Estimates from a network trained on simulations for known or invented materials (not calculations).

[ML-HSE06 + spin-orbit coupling] Cd0.6875Mg0.3125Se/GaP0.75Sb0.25 on InP(001) (remark: this method failed a lab check): conduction band offset of GaP₀.₇₅Sb₀.₂₅ with respect to Cd₀.₆₈₇₅Mg₀.₃₁₂₅Se = 0.3 eV
[ML-HSE06 + spin-orbit coupling] Al₀.₈₇₅Ga₀.₁₂₅P₀.₈₁₂₅Sb₀.₁₈₇₅–In₀.₈₇₅Al₀.₁₂₅P heterointerface, coherently strained to (001)-oriented InP (remark: this method failed a lab check): conduction band offset of In₀.₈₇₅Al₀.₁₂₅P with respect to Al₀.₈₇₅Ga₀.₁₂₅P₀.₈₁₂₅Sb₀.₁₈₇₅ = 0.1 eV
[ML-HSE06 + spin-orbit coupling] Al0.8125Ga0.1875As/GaAs on Ge(110) (remark: this method failed a lab check): conduction band offset of GaAs with respect to Al₀.₈₁₂₅Ga₀.₁₈₇₅As = -0.2 eV
[ML-HSE06 + spin-orbit coupling] In0.75Al0.25As/In0.9375Ga0.0625P on GaSb(110) (remark: this method failed a lab check): conduction band offset of In₀.₉₃₇₅Ga₀.₀₆₂₅P with respect to In₀.₇₅Al₀.₂₅As = 0.0 eV